Machine-learning estimates, not calculations

Formula  Theory  Remark  Work of separation [J/m²]
TiAl(101)–C40-structured TaSi2(11−21) interface  ML-estimated r2SCAN+rVV10  this method has passed no lab check, and failed one on pairs that react  3.6
Pb(001)–matlockite-structured LaOBr(001) interface  ML-estimated r2SCAN+rVV10  this method failed a lab check: a work of adhesion's change between two substrates  0.3
film of LaRu2(100) [Fd-3m] on Cu6Sn5(001) [C2/c]  ML-estimated r2SCAN+rVV10  -  2.9
film of Cr3C2(100) [Pnma] on Ni2Ge(101) [Pnma]  ML-estimated r2SCAN+rVV10  -  4.1
film of LaSF(001) [P4/nmm] on PbS(110) [Fm-3m]  ML-estimated r2SCAN+rVV10  -  0.6
film of VIr3(111) [Pm-3m] on CaTi2O4(001) [Cmcm]  ML-estimated r2SCAN+rVV10  -  2.9
film of CuAlS2(110) [I-42d] on GaP(110) [F-43m]  ML-estimated r2SCAN+rVV10  -  1.6
Tl(0001) on TiO2(110) (brookite structure)  ML-estimated r2SCAN+rVV10  this method failed a lab check: a work of adhesion's change between two substrates  0.6
Pm-3m AuZn(110) on Pnma Cr3C(011)  ML-estimated r2SCAN+rVV10  -  3.6
film of Cs(100) [Im-3m] on Zn2SnO4(001) [Imma] [spinel (100)]  ML-estimated r2SCAN+rVV10  this method failed a lab check: work of separation  0.9
film of YIr2(110) [Fd-3m] on NaHF2(11-20) [R-3m]  ML-estimated r2SCAN+rVV10  this method failed a lab check: work of separation  1.1
Pm-3n Nb3Pt(100) on Pnma Ca2Si(011)  ML-estimated r2SCAN+rVV10  this method failed a lab check: work of separation  2.3